Values estimated by a neural network for real and hypothetical materials (not calculations):

- NiTe2/1L-ZrNCl: ML-r2SCAN+rVV10 unrelaxed work of separation 0.22 J/m²
- monolayer BiOI on Mg(0001): ML-r2SCAN+rVV10 unrelaxed work of separation 0.25 J/m²
- monolayer SnSe on Pd(100): ML-r2SCAN+rVV10 unrelaxed work of separation 2.52 J/m²
- Cu(110)/1L-PtS2: ML-r2SCAN+rVV10 unrelaxed work of separation 1.43 J/m²
- monolayer SnS2 on TiN(100): ML-r2SCAN+rVV10 unrelaxed work of separation 1.21 J/m²
- Pb(100)/1L-PdSe2: ML-r2SCAN+rVV10 unrelaxed work of separation 0.48 J/m²
- PdTe2/1L-GaS: ML-r2SCAN+rVV10 unrelaxed work of separation 0.22 J/m²
- In(001)/1L-HfS2: ML-r2SCAN+rVV10 unrelaxed work of separation 0.45 J/m²
- Ru(0001)/1L-PtSe2: ML-r2SCAN+rVV10 unrelaxed work of separation 1.86 J/m²
- monolayer Bi2Se3 on Pb(100): ML-r2SCAN+rVV10 unrelaxed work of separation 0.41 J/m²
- Pd(110)/1L-PbI2: ML-r2SCAN+rVV10 unrelaxed work of separation 1.54 J/m²
- PtTe/1L-ZrSe2: ML-r2SCAN+rVV10 unrelaxed work of separation 0.30 J/m²
- monolayer HfSe2 on Ta2Se: ML-r2SCAN+rVV10 unrelaxed work of separation 0.38 J/m²
- Ni(111)/1L-WSe2: ML-r2SCAN+rVV10 unrelaxed work of separation 1.07 J/m²
- monolayer Bi2Te3 on Ru(0001): ML-r2SCAN+rVV10 unrelaxed work of separation 1.90 J/m²
- Zn(10-10)/1L-SnSe: ML-r2SCAN+rVV10 unrelaxed work of separation 0.57 J/m²
- TaN(100)/1L-SnO: ML-r2SCAN+rVV10 unrelaxed work of separation 1.64 J/m²
- monolayer ZrS3 on Pt(110): ML-r2SCAN+rVV10 unrelaxed work of separation 2.29 J/m²
- monolayer SnSe2 on Ir(111): ML-r2SCAN+rVV10 unrelaxed work of separation 2.80 J/m²
- W(100)/1L-WSe2: ML-r2SCAN+rVV10 unrelaxed work of separation 1.60 J/m²
- Zn(10-10)/1L-SnSe2: ML-r2SCAN+rVV10 unrelaxed work of separation 0.64 J/m²
- NbS2/1L-HfSe2: ML-r2SCAN+rVV10 unrelaxed work of separation 0.27 J/m²
- AuIn2(111)/1L-Bi2Se3: ML-r2SCAN+rVV10 unrelaxed work of separation 0.50 J/m²
- NiSi2(110)/1L-InSe: ML-r2SCAN+rVV10 unrelaxed work of separation 0.33 J/m²
- Pt(110)/1L-antimonene: ML-r2SCAN+rVV10 unrelaxed work of separation 3.27 J/m²
- Y(10-10)/1L-WS2: ML-r2SCAN+rVV10 unrelaxed work of separation 1.78 J/m²
- ZrSiTe/1L-MoS2: ML-r2SCAN+rVV10 unrelaxed work of separation 0.29 J/m²
- Ru(10-11)/1L-phosphorene: ML-r2SCAN+rVV10 unrelaxed work of separation 4.95 J/m²
- monolayer BiOI on In(101): ML-r2SCAN+rVV10 unrelaxed work of separation 0.32 J/m²
- Ni(100)/1L-MoSSe (S side down): ML-r2SCAN+rVV10 unrelaxed work of separation 1.79 J/m²
- monolayer MoSSe (Se side down) on VSe2: ML-r2SCAN+rVV10 unrelaxed work of separation 0.32 J/m²
- NbC(100)/1L-WSi2N4: ML-r2SCAN+rVV10 unrelaxed work of separation 0.43 J/m²